At the ML-HSE06 level, V2(SeO3)2(SeO4) (space group C2/c, No. 15) shows a high-frequency dielectric constant of 3.73.

At the ML-r²SCAN level, K6Fe4Sb6Ru2O21 (space group P2_1/m, No. 11) shows an ion-clamped dielectric constant (r²SCAN) of 4.66.

At the ML-r²SCAN level, Y5In3Ga2S15 (space group P21) shows an ion-clamped dielectric constant (r²SCAN) of 6.47.

According to ML-r²SCAN, KInH4 (space group Pnma) has a high-frequency dielectric constant of 2.76.